# Approximate values from a learned model for possibly hypothetical materials

At the ML-r²SCAN+rVV10 with HSE06 band edges level, Co (0001)/Ta3N5 (011) shows a φ_Bn of 0.20 eV.
According to ML-r²SCAN with HSE06 band edges, interstitial H in RbIO4 in I41/a (remark: further charges may be stable) has an E(+/0) - E_VBM of 2.93 eV.
At the ML-r²SCAN+rVV10 level, a dilute Cu dopant in silver (Ag) in R-3m shows a ΔH_sol (elemental solute reference) of 0.49 eV.
According to ML-DFT-r2SCAN, a neutral Ge vacancy in Ni2Ge3 in Pbcn (Ge-rich) has a formation energy E_f of 1.10 eV.
According to ML-DFT-r2SCAN, Li4In3Ge3O12I in P-43n has an electron band mass of 0.41 m_e.
At the ML-DFT-r2SCAN level, amorphous SiO2/HfO2 with an oxide layer of 75% Ge and 25% W (remark: a learned potential made the glass; this method failed a lab check; the HfO2 is largely crystalline) shows a threshold voltage shift ΔV_th of -0.161 V.
According to ML-r²SCAN+rVV10, a tetragonal Sn (100)/cubic Bi12GeO20 (100) junction (remark: this method failed a lab check) has an interface separation energy of 0.62 J/m^2.
At the ML-r²SCAN+rVV10 with HSE06 band edges level, Cd (0001)/HfSiO4 (100) shows a φ_Bn of 2.04 eV.
According to ML-rev-vdW-DF2, CaScCCl in P6_3mc has a predicted bandgap of 1.19 eV.
According to ML-r²SCAN+rVV10 with HSE06 band edges, a cubic GaAs (100)/orthorhombic P (010) stack has a band offset VBM(film) − VBM(substrate) of 0.04 eV.
At the ML-r²SCAN+rVV10 level, a-(SnO2)0.734(Al2O3)0.203(Ga2O3)0.063 (remark: a learned potential made the glass) shows a material density of 5.66 g/cm^3.
At the ML-r²SCAN+rVV10 level, amorphous Al49Ca24Mg19B8 oxide (remark: a learned potential made the glass) shows a material density of 2.89 g/cm^3.
At the ML-DFT-r2SCAN level, samarium orthoantimonate (SmSbO4) in C2/c shows a m_h of 3.3 m_e.
At the ML-DFT-r2SCAN level, the (10-11) BaSr2As2 surface in P-3m1 shows an E_vac − E_VBM of 3.13 eV.
According to ML-r²SCAN with HSE06 band edges, InP3 on GaP(001) (remark: this method failed a lab check) has a φ_Bn of 1.15 eV.
At the ML-DFT-r2SCAN level, RhCuZn2 in I4/mmm shows an intrinsic resistivity at 300 K of 5.4 uOhm cm.
According to ML-DFT-r2SCAN, La4YRhC8 in Cmmm has an unscreened plasma frequency of 2.51 eV.
At the ML-DFT-r2SCAN level, Ti7Ni2Rh2 in Imm2 shows an unscreened plasma frequency of 2.23 eV.
At the ML-r²SCAN+rVV10 level, the (101) Ba5Al2Se8 surface in Cmce shows a γ_surf of 0.58 J/m^2.
According to ML-r²SCAN with HSE06's shift, a-(SiO2)0.727(Al2O3)0.136(ZrO2)0.136 (remark: a learned potential made the glass; this method failed a lab check) has a predicted optical band gap E_g from the Tauc plot of 5.85 eV.
At the ML-r²SCAN+rVV10 with HSE06 band edges level, F in an interstitial position (F_i) in P2TeS6 in R3 (optimal growth conditions for forming the defect) (remark: further charges may be stable) shows a formation energy with the Fermi level at midgap of 0.73 eV.
According to ML-r²SCAN with HSE06 band edges, Sr incorporated on the Ca sublattice (SrCa) in Ca3BP3 in Pnma (remark: further charges may be stable) has an E(+/0) - E_VBM of 0.01 eV.
At the ML-r²SCAN with HSE06 band edges level, Hf5Ge3 on top of AlGaAs2 (001) (remark: this method failed a lab check) shows a φ_Bn of 0.85 eV.
According to ML-r²SCAN with HSE06 band edges, CaPb3 on top of CdSe (000-1) (remark: this method failed a lab check) has a φ_Bn of -0.32 eV.
At the ML model of a dielectric-dependent hybrid with spin–orbit coupling level, the Y0.5Bi0.5InO3/CaSnO3 interface, coherently strained to (001)-oriented Sr0.5Pb0.5Hf0.5Sn0.5O3 (remark: this method failed a lab check) shows a band offset VBM(first layer) − VBM(second layer) of 1.51 eV.
At the ML-r²SCAN+U and PBEsol+U level, LuCuMn2O4 in P-3m1 shows a high-frequency relative permittivity of 5.13.
According to ML-r²SCAN with HSE06 band edges, Ni incorporated on the Mg sublattice (NiMg) in Sr2Mg2GeSi in P4mm (remark: further charges may be stable) has an E(0/-) - E_VBM of 0.11 eV.
According to ML-r²SCAN+U, yttrium tantalate (YTaO4) in I-4m2 has an electron band mass of 0.58 m_e.
At the ML-r²SCAN+D3 level, a-Ge8Si8Sb8S54O22 (at.%) (remark: a learned potential made the glass) shows a predicted E_g excluding tail states of 2.42 eV.
At the ML-RPBE level, the (10-14) YHfSe2 surface in R-3m shows a DFT (RPBE) adsorption energy for H* of -0.24 eV.
At the ML-r²SCAN+U level, the (110) face of zinc pyrophosphate (Zn2P2O7) in C2/m shows an E_vac − E_VBM of 7.78 eV.
At the ML-DFT-r2SCAN level, the (001) surface of TiCa2O4 in Pnma shows an E_vac − E_VBM of 5.46 eV.